Surrogate-model predictions

polar orthorhombic HfO2 (space group Pca21), H at an interstitial site and Cu at an interstitial site side by side
functional: estimated HSE06
remark: shallow levels aren't counted
ε(+2/0) above the valence band maximum: 3.77 eV